Machine-learning estimates, not calculations

Calculations on a defect pair of F on the O site and a native Al interstitial in corundum (aluminium oxide) with estimated HSE06 (remark: shallow levels aren't counted) yield an E(2+/0) - E_VBM of 6.43 eV. Calculations on a defect pair of Ta on the Hf site and a Ni interstitial in baddeleyite-type hafnium dioxide with surrogate HSE06 (remark: shallow levels aren't counted) yield an E(3+/2+) - E_VBM of 2.02 eV.